Estimated by a model fitted to DFT

Q: What does surrogate HSE06 give for substitutional As on the Hf sublattice paired with Se substituting for O in o-HfO2 (space group Pca21)?
A: The neutral-state association energy is 1.12 eV.

Q: What does ML-HSE06 give for chlorine in place of one carbon atom paired with interstitial fluorine in 3C-SiC (space group F-43m) (remark: shallow levels aren't counted)?
A: The transition level for +2/+1 relative to the VBM is 1.84 eV.